| formula | method | remark | electron barrier [eV] |
|---|---|---|---|
| Ho0.5Sr0.5O1.07N0.12 gate dielectric on 4H-SiC | ML-r2SCAN with hybrid band edges | a learned potential made the glass; this method failed a lab check; 4f levels left out | -0.3 |
| La0.6Si0.4S1.24N0.31 gate dielectric on 4H-SiC | ML-r2SCAN with hybrid band edges | a learned potential made the glass; this method failed a lab check | 0.8 |
| Ga2Zn2O5 gate dielectric on GaN | ML-r2SCAN with hybrid band edges | a learned potential made the glass; this method failed a lab check | 0.0 |
| LuNbO4 gate dielectric on GaN | ML-r2SCAN with hybrid band edges | a learned potential made the glass; this method failed a lab check | 1.1 |
| Si0.6Sc0.4O1.8 gate dielectric on WSe2 monolayer | ML-r2SCAN with hybrid band edges | a learned potential made the glass; this method failed a lab check | 1.9 |
| Hf0.7B0.3O1.85 gate dielectric on GaN | ML-r2SCAN with hybrid band edges | a learned potential made the glass; this method failed a lab check | 2.4 |
| La0.9Hf0.1O0.94N0.4 gate dielectric on MoS2 monolayer | ML-r2SCAN with hybrid band edges | a learned potential made the glass; this method failed a lab check | 2.4 |
| amorphous Ga0.8Sc0.2O1.5 on InGaAs2 | ML-r2SCAN with hybrid band edges | a learned potential made the glass; this method failed a lab check | 1.2 |
| Ta0.7Si0.3O2.35 gate dielectric on MoS2 monolayer | ML-r2SCAN with hybrid band edges | a learned potential made the glass; this method failed a lab check | 1.2 |
| Mg0.7Ta0.3O1.45 gate dielectric on Ge | ML-r2SCAN with hybrid band edges | a learned potential made the glass; this method failed a lab check | 2.6 |
| Al0.6Ti0.4O0.38N0.88 gate dielectric on SiGe3 | ML-r2SCAN with hybrid band edges | a learned potential made the glass; this method failed a lab check | 0.8 |
| Pb0.9Y0.1O1.95 gate dielectric on MoS2 monolayer | ML-r2SCAN with hybrid band edges | a learned potential made the glass; this method failed a lab check | 1.0 |
| Al0.6Ho0.4O1.5 gate dielectric on GaN | ML-r2SCAN with hybrid band edges | a learned potential made the glass; this method failed a lab check; 4f levels left out | 2.0 |
| amorphous Ra0.8Sc0.2O1.1 on 4H-SiC | ML-r2SCAN with hybrid band edges | a learned potential made the glass; this method failed a lab check | -0.3 |
| La0.7Mg0.3O1.35 gate dielectric on MoTe2 monolayer | ML-r2SCAN with hybrid band edges | a learned potential made the glass; this method failed a lab check | 3.1 |
| Si0.6B0.4O1.8 gate dielectric on MoS2 monolayer | ML-r2SCAN with hybrid band edges | a learned potential made the glass; this method failed a lab check | 3.5 |